Compound; Symmetry; System; Theory; Remark; Result
Ba₃CoON₂; P4̄, #81; N-on-Co antisite defect (N_Co), at the allowed chemical potentials that minimize its formation energy; ML-r²SCAN with HSE06 band edges; further charges may be stable; formation energy with Fermi level in mid gap 1.56 eV
Na₅NbCo₂S₉; Ama2, #40; Fe incorporated on the Co sublattice (Fe_Co), at the allowed chemical potentials that minimize its formation energy; ML-r²SCAN+rVV10 with HSE06 band edges; further charges may be stable; formation energy with Fermi level in mid gap 0.24 eV
Ti₂Sn₃O₁₀; Cmm2, #35; Ge incorporated on the Sn sublattice (Ge_Sn); an ML model of the study of a defect (r²SCAN, against HSE06's band edges); further charges may be stable; defect's formation energy in mid-gap, under the growth that favours it 0.17 eV
AgGeS; Pnma, #62; S self-interstitial (Sᵢ); an ML model of the study of a defect (r²SCAN+rVV10, against HSE06's band edges); further charges may be stable; defect's formation energy in mid-gap, under the growth that favours it 1.44 eV
InSe; P6₃/mmc, #194; interstitial H atom (Hᵢ); an ML model of the study of a defect (r²SCAN+rVV10, against HSE06's band edges); further charges may be stable; defect's formation energy in mid-gap, under the growth that favours it 1.68 eV
TlAlP₂S₇; C2, #5; vacant Tl site (Va_Tl), at the allowed chemical potentials that minimize its formation energy; ML-r²SCAN+rVV10 with HSE06 band edges; further charges may be stable; formation energy with Fermi level in mid gap -0.22 eV
Hf₂(CN₂)N₂; P3̄m1, #164; Cr incorporated on the Hf sublattice (Cr_Hf); an ML model of the study of a defect (r²SCAN, against HSE06's band edges); further charges may be stable; defect's formation energy in mid-gap, under the growth that favours it 1.68 eV
RhSbAs; P2₁/c, #14; Mo incorporated on the As sublattice (Mo_As), at the allowed chemical potentials that minimize its formation energy; ML-r²SCAN with HSE06 band edges; further charges may be stable; formation energy with Fermi level in mid gap 2.68 eV